Approximate values from a learned model for materials that may not exist (not simulated directly).

Task: estimate the ML-HSE06 hybrid DFT result for a (0 1 0) slab of As$_{2}$Te$_{2}$O$_{9}$ [Cc, no. 9] (from the bulk band edges).
Answer: ionisation energy 8.91 eV